Estimates, from a fitted model

Columns: ML-estimated bulk modulus [GPa]; ML-estimated highest zone-centre phonon frequency [wavenumbers]; ML-estimated thermal conductivity [W/(m K)]; ML-estimated Debye characteristic temperature [K]
Fe₀.₉Co₀.₁Sb₂O₄: 49 731 2.34 261
Fe₄SiN₄: 180 833 8.3 530
CaBe2Bi2: 52 466 6.0 241
Li₃Sm₃Dy₄O₁₂: 120 655 1.66 398
NaAl0.8Fe0.2Si2O6: 130 1105 5.3 701
SnSe4Ge3: 35 215 0.84 205
ErZn₃Ga₂: 80 242 26.4 325
HoSb6Sn6: 52 155 10.0 216
cerium dodecaboride: 220 1170 44.9 975
H5Au7: 90 938 34.5 155
GdPt1.27Au0.73: 130 182 17.9 201
BeHfN₂: 210 845 13.9 551
Ge₆Pd: 90 247 17.5 311
La2NiH2WO8: 100 1863 1.77 379
TiB₁₁.₅₂H₀.₄₈: 210 1228 29.4 1062
SiAg (Pm3̄m): 90 296 42.4 287
Mn₂.₄₃Fe₀.₄₇Sr₀.₁₂Al₁.₉₈Ge₃O₁₁.₉₂Se₀.₀₈: 170 872 3.28 595
Y(GaRh)₂: 130 266 23.4 250
In₂Pb₂O₇: 170 673 3.01 356
ordered BaSe₀.₅S₀.₅: 44 172 3.77 220
LiBa₂InGe₂: 37 291 1.08 220
IrCu: 230 227 49.8 340
Cs₄YScF₁₀: 29 504 0.90 219
CrAg₃N₃: 90 823 1.99 245